Rough figures, taken from calculations and perturbed at random

Al at a Zr site next to Hf at a Zr site in monoclinic ZrO2 was studied in approximate HSE06, where its charge-conserving binding energy for Al_Zr(-1) + Hf_Zr(0) → Al_Zr–Hf_Zr(-1) equals 0.37 eV.
A nearest-neighbor pair of a S vacancy and P on the S site in 2H-MoS2 was studied in approximate HSE06, where its binding energy in the neutral charge state equals 0.32 eV.